# Estimates from a network trained on simulations for materials that may not exist (not first-principles results)

ML-r2SCAN meta-GGA run on triclinic O8P2PdTl4 in P1 finished: ΔH_f = -1.63 eV per atom
ML-r2SCAN meta-GGA run on orthorhombic Au2GaSr in Pnma finished: ΔH_f = -0.68 eV per atom
ML-r2SCAN meta-GGA run on Ba3Sr3Ge8Rh4 in C2/m finished: ΔH_f = -0.70 eV per atom
ML-r2SCAN meta-GGA run on GaHg3Mo2Pd9 in Cmmm finished: ΔH_f = -0.16 eV per atom
ML-r2SCAN meta-GGA run on CaRh5Sb2 in Immm finished: ΔH_f = -0.42 eV per atom
ML-r2SCAN+rVV10 run on monoclinic Bi2Cs3Ga2Tl in Pm finished: ΔH_f = -0.34 eV per atom
ML-r2SCAN+rVV10 run on monoclinic O9Sc2Zn4 in C2/c finished: ΔH_f = -2.04 eV per atom
ML-r2SCAN meta-GGA run on Y6NiZn5 in Cmmm finished: ΔH_f = -0.37 eV per atom
ML-r2SCAN meta-GGA run on YHf4Zn9Ru2Au5 in P-4 finished: ΔH_f = -0.41 eV per atom
ML-r2SCAN meta-GGA run on tetragonal Ga2NiSn7TiZr in P4/mmm finished: ΔH_f = -0.10 eV per atom
ML-r2SCAN+U run on monoclinic Mg3O4Pb in P2/c finished: ΔH_f = -2.43 eV per atom
ML-r2SCAN+rVV10 run on orthorhombic AsCd2Cl in Pna21 finished: ΔH_f = -0.57 eV per atom